Compound  Functional  Remark  Formation energy [eV/atom]
a-As31Si16Te53  ML-r2SCAN+D3  a learned potential made the glass  0.08
a-As41Ge14S29Sb16  ML-r2SCAN+D3  a learned potential made the glass  -0.02
amorphous Ge21Si12Ga6S43Te18  ML-r2SCAN+D3  a learned potential made the glass  -0.34
a-As7Ge4S16Te73  ML-r2SCAN+D3  a learned potential made the glass  0.07